Crystal, Space group, Method, Remark, Result
Al2P3N7, "Cmc2_1, orthorhombic", ML-HSE06, -, estimated band gap 4.98 eV
"β-AlGaO3/β-AlIn0.5Ga0.5O3, coherently strained to (−201)-oriented β-Al0.5Ga1.5O3", -, an ML model of a dielectric-dependent hybrid with spin–orbit coupling, this method failed a lab check, hole barrier from the first layer into the second -0.48 eV